1. hexagonal ErLiSi (space group P-62m): ML-r2SCAN density of states at the Fermi energy 0.0392 per eV per atom
2. trigonal Pt4Zn4Nb2Sr3 (space group P-31c): ML-r2SCAN solar absorptance αs (opaque) 46.1 %